Estimates for ideal, clean interfaces

When Pmmn Cu3Sn(100) on R3m InSe(0001) is calculated with estimated r2SCAN+rVV10 (remark: this method failed a lab check: work of separation), the W_sep is 0.29 J/m².

We ran estimated r2SCAN+rVV10 on I4/mmm Sr4P2O(001) on Fm-3m KI(110) and found that its W_sep is 0.39 J/m².

We ran estimated r2SCAN+rVV10 on NaHoS2(10-11) covered by CoPt(101) (remark: this method failed a lab check: work of separation) and found that its W_sep is 1.35 J/m².

We ran estimated r2SCAN+rVV10 on Pm-3n W(100) on Cmcm ScSi(001) and found that its W_sep is 4.01 J/m².

We ran estimated r2SCAN+rVV10 on zirconium monotelluride (10-11) covered by pentamolybdenum trisilicide (101) and found that its W_sep is 2.94 J/m².

When Ta2Ni(110) covered by lithium(111) is calculated with estimated r2SCAN+rVV10, the W_sep is 2.59 J/m².

When HgCdO2(11-1) covered by pentatungsten trisilicide (110) is calculated with estimated r2SCAN+rVV10 (remark: this method failed a lab check: work of separation), the W_sep is 3.17 J/m².

When thorium tetrachloride (100) covered by hexagonal boron nitride (0001) is calculated with estimated r2SCAN+rVV10, the W_sep is 0.16 J/m².